Estimated by a model fitted to DFT

surrogate HSE06 gives Mo_Ti–Sc_Ti in anatase (TiO2) an association energy for (Mo_Ti–Sc_Ti)^× from Mo_Ti^• + Sc_Ti′ (isolated defects minus complex) of 0.12 eV.
ML-predicted HSE06 gives F_O–Li_i in alpha-quartz SiO2 an association energy for Fermi level at the valence band maximum (isolated defects minus complex) of -1.11 eV.
ML-estimated HSE06 predicts that Al on Ge's site next to C on Ge's site in rutile GeO2 (space group P42/mnm) (remark: shallow levels aren't counted) has a charge-state transition level (0/−) referenced to the VBM of 0.83 eV.
ML-predicted r²SCAN predicts that diffusion of interstitial In in monoclinic HfO2 (space group P21/c, monoclinic) (+1 charge state) has a migration barrier of 2.19 eV.
surrogate r²SCAN gives Co migration by the interstitial mechanism in AlN (space group P63mc) (wurtzite, charge +2) a migration barrier of 1.63 eV.
estimated HSE06 predicts that Cu on Al's site next to Zr on Al's site in theta-Al2O3 (space group C2/m) (remark: shallow levels aren't counted) has a charge-state transition level (0/−) under the CBM of 3.49 eV.
ML-HSE06 predicts that Sc_Ga–Cu_i in wurtzite GaN (space group P63mc, hexagonal) has an association energy for Fermi level at the valence band maximum (isolated defects minus complex) of 0.28 eV.
estimated HSE06 gives As_O–I_O in wurtzite ZnO (space group P63mc, hexagonal) an association energy for Fermi level at the valence band maximum (isolated defects minus complex) of -0.29 eV.
ML-predicted HSE06 gives a vacancy of Mg next to interstitial Cr in MgO (space group Fm-3m) an association energy for (Vac_Mg–Cr_i)′′ from Vac_Mg′′ + Cr_i^× (isolated defects minus complex) of 0.95 eV.
surrogate HSE06 gives Ge_C–Li_C in diamond (C) an association energy for (Ge_C–Li_C)^• from Ge_C^× + Li_C^• (isolated defects minus complex) of 2.98 eV.
ML-HSE06 predicts that C_O–Nb_In in bixbyite In2O3 has an association energy for (C_O–Nb_In)^× from C_O^•• + Nb_In^•• + 4 e⁻ (isolated defects minus complex) of 0.96 eV.
ML-HSE06 predicts that Ca_Mo–Na_Mo in molybdenite (MoS2) (space group P63/mmc, hexagonal) has an association energy for neutral pair from neutral constituents (isolated defects minus complex) of 1.96 eV.
surrogate HSE06 gives Hf_Zr–S_O in monoclinic ZrO2 an association energy for Fermi level at the host's own trapped hole's level (isolated defects minus complex) of -0.02 eV.
ML-estimated HSE06 gives In_Ga–Cr_i in zinc-blende GaAs an association energy for neutral pair from neutral constituents (isolated defects minus complex) of 0.08 eV.
surrogate HSE06 predicts that diffusion of interstitial vanadium in 3C-SiC (space group F-43m, cubic) (+1 charge state) has a migration barrier of 2.87 eV.
ML-HSE06 predicts that Cd on Zr's site next to a vacancy of Zr in HfZrO4 (space group Pc) (an ordered alloy) has an association energy for (Cd_Zr–Vac_Zr)′′′′ from Cd_Zr′′ + Vac_Zr′′ (isolated defects minus complex) of -0.07 eV.